Estimated by a model fitted to DFT

At the ML-r²SCAN+rVV10 level, Fm-3m ScS (100) deposited on Fm-3m VH2 (111) shows an ideal work of separation of 1.14 J m-2.

According to ML-r²SCAN+rVV10, Rh(111) on S-ended Ti2SC(0001) (211 MAX structure) (remark: this method has passed no lab check, and failed one on pairs that react) has an ideal work of separation of 2.32 J m-2.

At the ML-r²SCAN+rVV10 level, Pm-3m MgAg (110) deposited on Ibam Ti6Ge5 (011) shows an ideal work of separation of 1.91 J m-2.

According to ML-r²SCAN+rVV10, Pm-3m YbIn (110) deposited on Cmcm ZrSi2 (010) has an ideal work of separation of 2.37 J m-2.

According to ML-r²SCAN+rVV10, Ag (111) bonded to CaF2 (110) (remark: this method failed a lab check: a work of adhesion's change between two substrates) has an ideal work of separation of 0.48 J m-2.

According to ML-r²SCAN+rVV10, Im-3m W (110) deposited on Immm K2PtS2 (011) (remark: this method failed a lab check: work of separation) has an ideal work of separation of 0.96 J m-2.

According to ML-r²SCAN+rVV10, Ni (001) bonded to MgSiN2 (100) (remark: this method failed its lab check) has an ideal work of separation of 2.62 J m-2.

At the ML-r²SCAN+rVV10 level, P21/m Nb2Se3 (10-1) deposited on I41/a SrZnF4 (101) (remark: this method failed a lab check: work of separation) shows an ideal work of separation of 0.69 J m-2.

At the ML-r²SCAN+rVV10 level, P63/mmc Co (10-10) deposited on P63/mmc Cr2AlC (0001) shows an ideal work of separation of 5.07 J m-2.

According to ML-r²SCAN+rVV10, I4/mmm NbPd3 (001) deposited on C2/m Pt3Si (10-1) has an ideal work of separation of 4.01 J m-2.

According to ML-r²SCAN+rVV10, Cmcm ScSi (010) deposited on P-6m2 WN (10-10) has an ideal work of separation of 2.35 J m-2.

At the ML-r²SCAN+rVV10 level, P-421m BaS3(100) on P-3m1 CaZn2P2(0001) shows an ideal work of separation of 0.64 J m-2.

At the ML-r²SCAN+rVV10 level, Fm-3m Ag (100) deposited on Pnnm In4Se3 (010) (remark: this method failed a lab check: work of separation) shows an ideal work of separation of 0.6 J m-2.

According to ML-r²SCAN+rVV10, Fm-3m GeTe (110) deposited on Pnma LaYO3 (001) has an ideal work of separation of 1.11 J m-2.

According to ML-r²SCAN+rVV10, Pm-3m PrCd (110) deposited on Pnma SrTa2O6 (001) (remark: this method failed a lab check: work of separation) has an ideal work of separation of 1.43 J m-2.

According to ML-r²SCAN+rVV10, P42/mnm RuO2 (110) deposited on P6422 TaSi2 (0001) has an ideal work of separation of 3.06 J m-2.

At the ML-r²SCAN+rVV10 level, P63/mmc MgMoN2(0001) on I-42m NiSi3P4(102) shows an ideal work of separation of 1.83 J m-2.

At the ML-r²SCAN+rVV10 level, Fm-3m Co (110) deposited on Pm-3m BaNbO3 (110) shows an ideal work of separation of 1.96 J m-2.

According to ML-r²SCAN+rVV10, R-3 NaBiO3 (0001) deposited on F-43m CdTe (111)A has an ideal work of separation of 0.5 J m-2.

At the ML-r²SCAN+rVV10 level, Fm-3m Co2MnSi(111) on I4/m Ti5Se4(110) shows an ideal work of separation of 2.3 J m-2.

According to ML-r²SCAN+rVV10, P6/mmm YSi2 (10-11) deposited on Pnma MoO3 (100) (remark: this method failed a lab check: work of separation) has an ideal work of separation of 1.61 J m-2.

At the ML-r²SCAN+rVV10 level, P21/c Ca3WO6(010) on P21/c LaTaO4(001) shows an ideal work of separation of 1.91 J m-2.

According to ML-r²SCAN+rVV10, Pm-3m NbRh3 (100) deposited on I4/mmm NbPd3 (001) has an ideal work of separation of 6.28 J m-2.

According to ML-r²SCAN+rVV10, Fd-3m LaNi2 (110) deposited on Pca21 ZrO2 (110) (remark: this method failed a lab check: work of separation) has an ideal work of separation of 2.19 J m-2.